These calculated values have been blurred a little, so none is exact.

At the approximate r2SCAN level, the migration barrier (along [1 0 0]) for C migration by the vacancy mechanism in ZrSiO4 (I41/amd, zircon-type, on O's site, paired with a vacancy of O, charge 0) (remark: In r2SCAN a form with the empty site further from the guest, or the host further rearranged, lies up to 0.8 eV below the lowest compact form) is about 1.3 eV.
In approximate r2SCAN+rVV10 with HSE06 band edges, the hole barrier associated with the cubic V3Sb(110)/cubic CdS(110) contact (remark: this method failed a lab check: a barrier's change between two metals on one substrate) is 1.43 eV.
The entry for the lanthanum–oxygen complex (La_Al–O_i) in alpha-Al2O3 (R-3c, No. 167) records the approximate HSE06 binding energy (positive if they attract) (between neutral defects) as 0.67 eV.
The predicted binding energy (positive if they attract) (C_O(+2) + N_O(-1) → C_O–N_O(+1)) for the carbon–nitrogen complex (C_O–N_O) in monoclinic ZrO2 (remark: a level of C_O–N_O may be missing), using approximate PBE0, is about 2.24 eV.
The approximate HSE06 value of the transition level above valence band (+3/+2) for the aluminum–molybdenum complex (Al_In–Mo_In) in bixbyite In2O3 is 1.9 eV.
When the titanium–zirconium complex (Ti_Al–Zr_Al) in wurtzite AlN (P6_3mc, No. 186) is treated with approximate HSE06, the binding energy (positive if they attract) (Fermi level at the conduction band's bottom) is 0.65 eV.
According to approximate PBE0, the transition level above valence band (-2/-4) for the fluorine–hydrogen complex (F_O–H_i) in bromellite (BeO) (remark: some electrons of F_O–H_i(-4) may be the host's own; F_O–H_i(-4) may not be converged) equals about 8.8 eV.
At the approximate HSE06 level, the binding energy (positive if they attract) (between neutral defects) for the bismuth–nickel complex (Bi_Si–Ni_i) in diamond cubic Si is about -0.5 eV.
